Surrogate-model predictions for materials that may not exist:

ML-r²SCAN predicts that La5Al2Sn in I4/mcm has an optical reflectivity R at 633 nm of 55.4 %.
ML-r²SCAN predicts that MgCoZrSi$_2$ in I$\bar{4}$m2 has an optical reflectivity R at 633 nm of 49.9 %.
ML-r²SCAN predicts that Cr$_3$GeC in Cmcm has an optical reflectivity R at 633 nm of 52.4 %.
ML-r²SCAN predicts that In$_5$CuAgLa in Imm2 has an optical reflectivity R at 633 nm of 67.8 %.